Rough figures, taken from calculations and perturbed at random

{"formula": "monoclinic HfO2", "case": "complex of Ti substituting for Hf and a H atom at an interstitial site", "xc": "approximate HSE06", "binding energy of the neutral pair [eV]": 2.6}
{"formula": "4H-SiC", "case": "one Mg atom in place of a host Si atom next to a vacancy left by a missing Si atom", "xc": "approximate HSE06", "remark": "Mg_Si–v_Si(0) can rearrange into a lower defect; Mg_Si–v_Si can rearrange into a lower defect; v_Si can rearrange into a lower defect", "binding energy (positive if they attract) (between neutral defects) [eV]": 1.08}
{"formula": "zincite (ZnO)", "case": "nearest-neighbor pair of a V_O vacancy and Cu replacing a Zn atom", "xc": "approximate HSE06", "defect-pair binding energy for Cu_Zn(0) + v_O(+2) → Cu_Zn–v_O(+2) [eV]": 0.48}
{"formula": "α-Al2O3", "case": "nearest-neighbour pair of one C atom in place of a host Al atom and a single H interstitial", "xc": "approximate HSE06", "remark": "C_Al–H_i(+2) may not be converged", "location of ε(+2/0) above the valence band edge [eV]": 3.55}
{"formula": "β-Ga2O3", "case": "diffusing Cl interstitials in charge state +1", "xc": "approximate r2SCAN", "rate-limiting migration barrier (along [0 1 0]) [eV]": 0.87}
{"formula": "wurtzite GaN", "sg": "P63mc", "case": "P atom occupying a N site", "xc": "approximate HSE06", "+1/0 ionization level above the VBM [eV]": 0.32}
{"formula": "HfZrO4", "sg": "Pc", "case": "nearest-neighbor pair of an Y atom occupying a Hf site and Ti substituting for Hf, an ordered alloy", "xc": "approximate HSE06", "neutral-state association energy [eV]": 0.85}
{"formula": "monoclinic ZrO2", "sg": "P21/c", "case": "tantalum replacing a zirconium atom beside a Cl_O substitution", "xc": "approximate HSE06", "transition level above valence band (+2/+1) [eV]": 3.82}
{"formula": "h-BN", "sg": "P63/mmc", "case": "Be in place of one B atom beside Al substituting for B", "xc": "approximate HSE06", "binding energy of the -1 complex [eV]": 0.24}
{"formula": "silicon", "case": "Zn occupying one Si site with Fe at an interstitial site as its nearest neighbour", "xc": "approximate HSE06", "complex binding energy for total charge 0 [eV]": 1.58}
{"formula": "low quartz (SiO2)", "case": "C on O's site next to C on O's site", "xc": "approximate HSE06", "remark": "the host may rearrange around C_O–C_O(+2)", "location of ε(+2/0) above the valence band edge [eV]": 1.36}
{"formula": "β-Si3N4", "case": "aluminum in place of one silicon atom paired with magnesium on the silicon site", "xc": "approximate HSE06", "binding energy for all-neutral constituents [eV]": 0.22}